| Formula | Space group | Theory | Mean electron mass [electron masses] |
|---|---|---|---|
| rhombohedral Ag3Y3SnS8 | R-3m | ML-DFT-r2SCAN | 0.35 |
| Cs2SrThSe4 | P2/m | ML-r²SCAN+rVV10 | 0.66 |
| monoclinic CsCu2F7 | C2/c | ML-DFT-r2SCAN | 4.2 |
| Nd2CoPtO6 | P21/c | ML-r²SCAN+U | 2.64 |
| ZnMnTe4 | P21/c | ML-r²SCAN+rVV10 | 0.74 |
| monoclinic PbMnI4 | C2/m | ML-r²SCAN+U+rVV10 | 0.56 |
| trigonal CsCuTcBr6 | P312 | ML-r²SCAN+rVV10 | 6.8 |
| Tl2LaScSe4 | P2/m | ML-r²SCAN+rVV10 | 1.08 |
| monoclinic YCs2F6 | C2/m | ML-DFT-r2SCAN | 16.2 |
| monoclinic Ca8PtSi2O14 | C2 | ML-HSE06 with spin-orbit coupling where it matters, over all directions | 3.6 |
| monoclinic Sr2MgSbH4O2F3 | C2/m | ML-DFT-r2SCAN | 0.82 |
| monoclinic Rb2Ba2US6 | C2/m | ML-r²SCAN+rVV10 | 20.3 |